Task: estimate the ML-HSE06 hybrid DFT result for the (010) surface of Zn2Ni2O5 (C2/m) (from the bulk band edges).
Answer: E_vac − E_VBM 6.26 eV

Q: What does ML-r2SCAN meta-GGA give for the (11-20) surface of BaTlAlF6 (P3m1) (from the bulk band edges)?
A: The E_vac − E_VBM is 7.41 eV.

Task: estimate the ML-r2SCAN meta-GGA result for CaWO3Br2 (1-10) (P2_1/m, #11) (from the bulk band edges).
Answer: E_vac − E_VBM 7.56 eV

Q: What does ML-r²SCAN+U give for sodium cobalt oxide (11-21) (P6_3mc, #186) (from the bulk band edges)?
A: The E_vac − E_VBM is 4.51 eV.

Task: estimate the ML-r2SCAN meta-GGA result for BiSc3O6 (001) (P2_1/m, #11) (from the bulk band edges).
Answer: E_vac − E_VBM 5.31 eV

Q: What does ML-r2SCAN meta-GGA give for Rb4YSc3S8 (10-11) (R-3m, #166) (from the bulk band edges)?
A: The E_vac − E_VBM is 4.25 eV.

Task: estimate the ML-HSE06 hybrid DFT result for chalcopyrite BeGeP2 (112) (from the bulk band edges).
Answer: E_vac − E_VBM 5.84 eV

Q: What does ML-r2SCAN meta-GGA give for the (111) surface of Cu3HfO5 (Cm) (from the bulk band edges)?
A: The E_vac − E_VBM is 5.49 eV.

Q: What does ML-r²SCAN+U give for manganese metastannate (0001) (R-3, #148) (from the bulk band edges)?
A: The E_vac − E_VBM is 4.98 eV.

Task: estimate the ML-r²SCAN+U result for barium manganese tungstate (010) (P2_1/c, #14) (from the bulk band edges).
Answer: E_vac − E_VBM 5.22 eV

Q: What does ML-r2SCAN meta-GGA give for GdSc3(GaO3)4 (11-2) (P-1, #2) (from the bulk band edges)?
A: The E_vac − E_VBM is 7.12 eV.

Q: What does ML-r2SCAN meta-GGA give for the (01-1) surface of Fe2OsAl2Si3 (P-1) (from the bulk band edges)?
A: The E_vac − E_VBM is 4.53 eV.